Formula	Functional	Remark	Valence offset (film less substrate) [eV]
F-43m CdTe(110) on Fm-3m RbCl(110)	ML-r2SCAN+rVV10 with HSE06 band edges	-	2.85
cubic Li<sub>2</sub>S(111)/MgCdTe<sub>2</sub>(001) [P-4m2] [zincblende (100)] interface	ML-r2SCAN+rVV10 with HSE06 band edges	-	-0.97
P-4m2 InGaSb2(100) [zincblende (110)] on Imma Zn2SnO4(001) [spinel (100)]	ML-r2SCAN+rVV10 with HSE06 band edges	-	2.60
P2/c InNbO4(010) on F-43m TiNiSn(100)	ML-r2SCAN+rVV10 with HSE06 band edges	-	-3.28
orthorhombic CaSnO<sub>3</sub>(010)/hexagonal BN(0001) interface	ML-r2SCAN+rVV10 with HSE06 band edges	-	-0.45
Fm-3m Ar(100) on P63mc ZnO(10-10)	ML-r2SCAN+rVV10 with HSE06 band edges	-	-4.40
cubic NaBr(100)/TiO<sub>2</sub>(110) [P4<sub>2</sub>/mnm] interface	ML-r2SCAN+rVV10 with HSE06 band edges	-	0.85
cubic MgS(100)/β-SiB<sub>3</sub>(010) interface	ML-r2SCAN+rVV10 with HSE06 band edges	-	-1.30
cubic CaS(100)/rhombohedral CuInO<sub>2</sub>(11-20) interface	ML-r2SCAN+rVV10 with HSE06 band edges	-	-0.42
cubic Sc<sub>2</sub>O<sub>3</sub>(110)/cubic Cu<sub>3</sub>TaS<sub>4</sub>(100) interface	ML-r2SCAN+rVV10 with HSE06 band edges	-	-1.27
orthorhombic ZnGeN<sub>2</sub>(120)/rhombohedral MnTiO<sub>3</sub>(0001) interface	ML-r2SCAN+rVV10 with HSE06 band edges	-	0.08
cubic PrN(100)/cubic MgSe(100) interface	ML-r2SCAN+rVV10 with HSE06 band edges	4f levels left out	0.44
Pmn21 Ag3PS4(010) on R-3 SbCl3(0001)	ML-r2SCAN+rVV10 with HSE06 band edges	-	1.56
6H SiC(10-10)/ReO3-type UO<sub>3</sub>(100) interface	ML-r2SCAN+rVV10 with HSE06 band edges	-	0.66
NaCl-type KI(110)/orthorhombic BaNb<sub>2</sub>O<sub>6</sub>(021) interface	ML-r2SCAN+rVV10 with HSE06 band edges	-	1.55
tetragonal SrO<sub>2</sub>(001)/cubic BaSnO<sub>3</sub>(110) interface	ML-r2SCAN+rVV10 with HSE06 band edges	-	1.28